{"formula": "Na12Fe12Te7SeO48", "sg": "R-3", "xc": "ML-r²SCAN+rVV10 shifted to the HSE06 gap", "birefringence value (Δn) at λ = 589 nm": 0.06}
{"formula": "SrTeSe3", "sg": "Pnma", "xc": "an ML model of an independent-particle absorption spectrum (r²SCAN+rVV10, shifted to HSE06's gap)", "birefringence value (Δn) at λ = 589 nm": 0.9}